| Crystal | Space group | Theory | Electron effective mass m* [m_e] |
|---|---|---|---|
| BaMn2O4(O2)2 | Fddd, No. 70 | ML-r2SCAN meta-GGA | 4.0 |
| Na3TeClF8 | Immm, No. 71 | ML-r2SCAN+rVV10 | 1.89 |
| Zn2TeS | Cm, No. 8 | ML-r2SCAN+rVV10 | 0.166 |
| Rb3AgNp3S8 | P-1, No. 2 | ML-r2SCAN+rVV10 | 10.2 |
| CsTi2Tl3SeO11 | P21/c | ML-r2SCAN meta-GGA | 1.08 |
| Sn(NO3)4 | P2_1/c, No. 14 | ML-r2SCAN+rVV10 | 5.3 |
| C11H11BrO2 | P-1 | ML-r2SCAN+rVV10 | 6.2 |
| C7H5ClSe4 | P-1 | ML-r2SCAN+rVV10 | 2.11 |